Source of all values: a machine-learned model estimating the named method's output, not calculations or measurements. Some random noise has been added.

Going by estimated r2SCAN+rVV10, the relaxed separation energy per unit area for the interface between Os(0001) and VB(111) (CrB structure) containing 3.8e14 B atoms per square centimetre (remark: this method has passed no lab check, and failed one on pairs that react) should be 5.3 J/m2.
For the B-on-Si substitution and Ni at an interstitial site on neighbouring sites in Si (Fd-3m) (remark: all defects neutral), the estimated HSE06 pairwise binding energy is 1.4 eV.
We consider Ag on a host lattice site and substitutional Re on the Si site on neighbouring sites in silicon, for which the estimated HSE06 pairing energy (isolated neutral defects minus neutral pair, positive if bound) is about 0.42 eV.
The table lists the estimated r2SCAN relaxed work of separation (impurity left on the energetically preferred surface) for the Nb(110)/Zr-ended CaZrO3(010) (orthorhombic perovskite structure) interface with H at 13.3 atoms per nm² (remark: not checked against measurements) as 1.0 J/m2.
Note on the Pt_i defect at the plane of contact between Pb and Si(111) (remark: an idealized interface): dopant segregation energy (best interface site relative to the semiconductor interior, negative if the interface is preferred) with estimated r2SCAN is about -1.7 eV.
Q: What is the estimated HSE06 pair binding energy (neutral charge states, negative if unbound) for an extra Na atom between lattice sites immediately neighbouring the Sr_Ga substitutional defect in GaSb? A: 1.66 eV.
We consider the B interstitial with a single Te atom replacing O as its nearest neighbour in SnO2, for which the estimated HSE06 binding energy (cost of moving the two defects far apart, all species neutral) is about 0.1 eV.
The short answer is that the estimated r2SCAN best-site segregation energy (interface minus semiconductor interior) for substitutional Mg on the Si site at an interface site in the YAu (relaxed from COD 1510318)/Si(110) stack (remark: an idealized interface) is -3.01 eV.
With exchange and correlation described by estimated r2SCAN+rVV10, the film-substrate work of separation (including relaxation, with the impurity remaining on the surface where it is more stable) for the interface between CuAu(101) and lithiophosphate-type Li3PO4(110) containing 10.4 atoms of Al per square nanometre (remark: this method failed a lab check: a work of adhesion's change between two substrates) is 0.4 J/m².
The estimated r2SCAN data give the segregation energy (energy change on moving the dopant from inside the semiconductor to its most stable interface site) for the Mn_i defect at the IrSn/Ge(001) interface (remark: an idealized interface) as -2.53 eV.
For the capture energy (drop in energy on adding one neutral interstitial to the neutral cluster) of the complex formed when the B interstitial joins a vacancy with three Bi on neighbouring lattice sites in Ge, estimated HSE06 yields about 2.5 eV.
